compound & symmetry & functional & E_onset (direct absorption, α = 1/μm) [eV] \\
\hline
C₁₄H₁₃AgClN₅F₄ & P2₁/m, #11 & ML-r2SCAN+rVV10 shifted to the HSE06 gap & 3.62 \\
CuGe₃MgN₅ & C2, #5 & ML-r2SCAN shifted to the HSE06 gap & 2.13 \\
LiO₉SrV₃ & P1̄, #2 & ML-r2SCAN shifted to the HSE06 gap + spin-orbit coupling & 4.24 \\
GaLi₂NaSe₄ & I4̄, #82 & ML-r2SCAN+rVV10 shifted to the HSE06 gap & 2.77 \\
K₃LaO₈V₂ & P3̄m1, #164 & ML-r2SCAN shifted to the HSE06 gap + spin-orbit coupling & 4.97 \\
Li₂O₄TiV & P2/m, #10 & ML-r2SCAN+U shifted to the HSE06 gap & 1.40 \\
O₇Sc₃Ta & C222₁, #20 & ML-r2SCAN shifted to the HSE06 gap & 5.43 \\
F₈Ni₃Zn & R3̄, #148 & ML-r2SCAN+U shifted to the HSE06 gap & 6.42 \\
RbS₂Sm & R3̄m, #166 & ML-r2SCAN+rVV10 shifted to the HSE06 gap & 3.70 \\
I₂O₆Ti & P2₁, #4 & ML-r2SCAN shifted to the HSE06 gap & 3.67 \\
Cl₆K₂MoTl & Fm3̄m, #225 & ML-r2SCAN+U+rVV10 shifted to the HSE06 gap & 3.84 \\
AlBiScTe₃ & P6̄, #174 & ML-r2SCAN shifted to the HSE06 gap & 1.12 \\
K5Bi4SbSe2S8 & R-3m & ML-r2SCAN+rVV10 shifted to the HSE06 gap & 2.34 \\
F₆InKRb₂ & P3̄, #147 & ML-r2SCAN shifted to the HSE06 gap & 8.05 \\
In₂RbS₅Sm & P1̄, #2 & ML-r2SCAN+rVV10 shifted to the HSE06 gap & 3.08 \\
GeRbS₃Y & P2₁/m, #11 & ML-r2SCAN+rVV10 shifted to the HSE06 gap & 1.87 \\
Al₂CaO₈Si₂ & P1̄, #2 & ML-r2SCAN+rVV10 shifted to the HSE06 gap & 7.45 \\
Sr7Mg2N6 & C2/m & ML-r2SCAN shifted to the HSE06 gap & 1.83 \\
Ce₃K₄NpSe₈ & R3̄m, #166 & ML-r2SCAN+rVV10 shifted to the HSE06 gap & 2.49 \\
Cu₃NO₉P₃V & P2₁/c, #14 & ML-r2SCAN+U shifted to the HSE06 gap & 2.56 \\
AsO₅RbTi & Pna2₁, #33 & ML-r2SCAN shifted to the HSE06 gap & 4.85 \\
Zn3RhF9 & Cc & ML-r2SCAN shifted to the HSE06 gap & 4.29 \\
CaO₈Ti₄ & R3̄m, #166 & ML-r2SCAN+U shifted to the HSE06 gap & 1.31 \\
Ba₁₀Fe₅Mo₄O₃₀Te & P1̄, #2 & ML-r2SCAN+U shifted to the HSE06 gap & 1.49 \\